ML estimates for possibly hypothetical materials (not first-principles results)

ML-r2SCAN+rVV10 gives the (11-1) facet of monoclinic AuBiSnV2O8 (Cc, #9) an ionization energy of 6.1 eV. ML-r2SCAN, quasi-harmonic to first order predicts that tetragonal In6Mn4Mg10Y11Ca2 (I-4m2, #119) has a mean linear thermal expansion at 300 K by r2SCAN of 14 10⁻⁶/K. ML-HSE06+SOC gives the GaAs/MgSe heterojunction, coherently strained to (001)-oriented GaAs (remark: this method failed a lab check) an electron barrier from the first layer into the second of 0.4 eV. ML-r²SCAN predicts that the (021) surface of TiIn2Ge (Pmmn) has a work function of 4.2 eV. ML-HSE06+SOC predicts that the InxGa1−xAs (x = 0.375)/Zn0.3125Cd0.625Mg0.0625S heterojunction, coherently strained to (001)-oriented GaAs (remark: this method failed a lab check) has a hole barrier from the first layer into the second of 1.6 eV. ML-r²SCAN gives orthorhombic Ti13As3PdN6 (Immm, #71) a bulk modulus of 192 GPa. ML-r²SCAN gives IrNb deposited on a-Al2O3 (remark: a learned potential made the glass) a unrelaxed work of separation of 2.7 J/m². ML-r2SCAN+rVV10 gives monolayer Sb2Te3 on Mo(110) a unrelaxed work of separation of 2.9 J/m².